Rough figures, taken from calculations and perturbed at random.

We report the approximate r2SCAN+rVV10 with HSE06 band edges conduction band offset of In₂Se₃-oct with respect to GeI₂ for 1L-In2Se3-oct/1L-GeI₂ as -1.90 eV.
For reference, the approximate r2SCAN+rVV10 with HSE06 band edges conduction band offset of MoS₂ with respect to GaS for 1L-MoS₂/1L-GaS is -0.4 eV.
The approximate r2SCAN+rVV10 with HSE06 band edges functional places the conduction band offset of WTeSe with respect to WSe₂ for 1L-WTeSe/1L-WSe₂ at about 0.03 eV.
Within approximate r2SCAN+rVV10 with HSE06 band edges, the conduction band offset of SnS₂ with respect to HfS₂ for 1L-SnS₂/1L-HfS₂ comes to about -0.2 eV.
Approximate r2SCAN+rVV10 with HSE06 band edges conduction band offset of WTeSe with respect to PbFI for WTeSe on PbFI: about 0.37 eV.
Approximate r2SCAN+rVV10 with HSE06 band edges conduction band offset of PdS₂ with respect to MoSeTe for PdS2 on MoSeTe: -0.62 eV.
In this work, the conduction band offset of HfS₂ with respect to SnSe for HfS2 on SnSe (remark: unreliable, as it has next to no gap) at the approximate r2SCAN+rVV10 with HSE06 band edges level is -1.2 eV.
The approximate r2SCAN+rVV10 with HSE06 band edges conduction band offset of LaOCl with respect to arsenene for 1L-LaOCl/1L-arsenene is 1.18 eV.
If you need the conduction band offset of WTeS with respect to WSSe for 1L-WTeS/1L-WSSe, approximate r2SCAN+rVV10 with HSE06 band edges gives -1.0 eV.
With exchange and correlation described by approximate r2SCAN+rVV10 with HSE06 band edges, the conduction band offset of PtTeSe with respect to Mo₀.₂₅W₀.₇₅S₂ for 1L-PtTeSe/1L-Mo₀.₂₅W₀.₇₅S₂ is about -0.5 eV.
For Bi2Te2S on GeH, the conduction band offset of Bi₂Te₂S with respect to GeH expected from approximate r2SCAN+rVV10 with HSE06 band edges is about -1.8 eV.
If approximate r2SCAN+rVV10 with HSE06 band edges is used for GeBi2Te4 on SnSe2, the resulting conduction band offset of GeBi₂Te₄ with respect to SnSe₂ is 0.31 eV.
For WTeSe on HfNBr, we find the approximate r2SCAN+rVV10 with HSE06 band edges conduction band offset of WTeSe with respect to HfNBr to be about -0.09 eV.
The predicted conduction band offset of MoTe₂ with respect to MoSe₂ for 1L-MoTe₂/1L-MoSe₂, using approximate r2SCAN+rVV10 with HSE06 band edges, is about 0.46 eV.
With the approximate r2SCAN+rVV10 with HSE06 band edges functional, the conduction band offset of GaS with respect to BiTeBr for 1L-GaS/1L-BiTeBr works out to 1.73 eV.
For 1L-In2Se3-tet/1L-ZrS₃, the conduction band offset of In₂Se₃-tet with respect to ZrS₃ expected from approximate r2SCAN+rVV10 with HSE06 band edges is 0.93 eV.
